a-Y0.38Ta0.34Si0.28O1.98 by an ML model of a learned potential -> density ρ 5.39 g/cm^3